# Estimates from a network trained on simulations (not simulated directly)

Crystal  Space group  Functional  Estimated least direct gap with spin-orbit coupling [eV]
O1 Sb4 Sr7  C2/m  ML-DFT-HSE06  1.50
Ag2 Br2 F4 Pb1  I4/mmm  ML-r2SCAN+rVV10  1.08
Rb2Sn(PO4)2  P-3  ML-GW (G₀W₀@r2SCAN)  7.53
Mo1 O6 Se1  C2  ML-DFT-r2SCAN  2.54
Ga4Sb3AsH2Br2  P1  ML-r2SCAN+rVV10  1.31
Ba1 O3 Pd1  Cmcm  ML-DFT-HSE06  2.50
Ca2ZnPb3O9  P1  ML-DFT-HSE06  1.77
Br6 Hg1 Rb1 Rh1  P3m1  ML-DFT-HSE06  2.72
dithallium triselenide  Cm  ML-r2SCAN+rVV10  0.67
BaMoSeO6  C2/m  ML-DFT-HSE06  4.10
K2PoS3  P21/c  ML-DFT-r2SCAN  1.82
hexagonal barium diiodide  -  ML-DFT-HSE06  3.60
Bi1 Ca2 Sb1 Zn1  Cmc21  ML-DFT-HSE06  0.31
rubidium diselenite  P21/c  ML-r2SCAN+rVV10  3.97
Br6 H1 K1 Te1  P312  ML-r2SCAN+rVV10  2.40
Eu2 I5 K1  I4/mcm  ML-r2SCAN+rVV10  1.03
As1 B2 Cs1 Mo2 O18 W2  P1  ML-DFT-HSE06  4.30
Br1 Cs5 I4  Fm-3m  ML-r2SCAN+rVV10  4.18
Ga3 O11 Pa2 Sc1  Cmmm  ML-DFT-HSE06  4.50
Fr2SiBr6  Fm-3m  ML-DFT-HSE06  2.70
O12 Pb1 Sb4 Sr1  P-31m  ML-DFT-r2SCAN  3.33
As1 Cl1 O4 Th1  C2/m  ML-DFT-HSE06  5.62
As1 Ba2 Ca1 N1  P4/mmm  ML-DFT-HSE06  0.43
Ba3 O7 Ti2  I4/mmm  ML-DFT-r2SCAN  2.44
F6 In1 Na1 Sn1  P1  ML-GW (G₀W₀@r2SCAN)  6.50
Ba1 Sn3 Te4  Cmmm  ML-r2SCAN+rVV10  0.23
Gd1 H1 La6 S23 Sb6  P1  ML-r2SCAN+rVV10  1.74
Ac1 Br6 Fr2 Li1  Fm-3m  ML-r2SCAN+rVV10  4.76
Rb2CP2O7  C2/c  ML-DFT-r2SCAN  5.81
Mg2Ti3BeO9  Cc  ML-DFT-r2SCAN  3.47
strontium nitride hydride  R-3m  ML-r2SCAN+rVV10  2.08
Ag2 In5 Sc5 Se16  Pna21  ML-DFT-HSE06  1.85